These calculated values have been blurred a little, so none is exact

hafnium oxide (HfO2) (space group Pca21, no. 29), Zr substituting for Hf complexed with a missing Hf atom by approximate DFT-HSE06 (remark: Zr_Hf–v_Hf(0) has rearranged away from the named sites; the host may rearrange around Zr_Hf–v_Hf(0); Zr_Hf–v_Hf can rearrange into a lower defect; v_Hf(0) can rearrange into a lower defect; the host may rearrange around v_Hf(0); v_Hf can rearrange into a lower defect) -> binding energy Eb (isolated defects minus complex) for Fermi level at the host's own trapped hole's level 0.02 eV